Surrogate-model predictions

formula  theory  remark  work of separation [J/m²]
MgAl2O4(110) on top of NaBr(110)  ML-r2SCAN+rVV10  -  0.74
CuS(0001) on top of LaCrO3(110)  ML-r2SCAN+rVV10  this method failed a lab check: work of separation  1.2